Formula & Space group & Method & Optical reflectivity R at 450 nm [%] \\
\hline
Mg5Ir3 & I4/mcm & ML-r²SCAN & 52.7 \\
Y6FeSi2 & P-62m, hexagonal & ML-r²SCAN & 42.7 \\
SiLaNi2Sn4 & Amm2, orthorhombic & ML-r²SCAN & 51.4 \\
PaTaGaRh & I4mm, tetragonal & ML-r²SCAN & 53.3 \\
TaVMoMn & F-43m & ML-r²SCAN & 57.8 \\
CeIn2Ga4Ni11Pd2 & I4/mmm, tetragonal & ML-r²SCAN & 51.0 \\
Nb2PdSe2O4 & C2/m, monoclinic & ML-r²SCAN+rVV10 & 31.6 \\
ScZrNiCu & F-43m, cubic & ML-r²SCAN & 39.1 \\
LaCu2 & I4/mmm & ML-r²SCAN & 46.9 \\
W3N & Pnma, orthorhombic & ML-r²SCAN & 52.6 \\
BiCaLi2Sn2 & P-3m1 & ML-r²SCAN & 48.9 \\
NiIr2Bi4 & R-3m, rhombohedral & ML-r²SCAN & 53.2 \\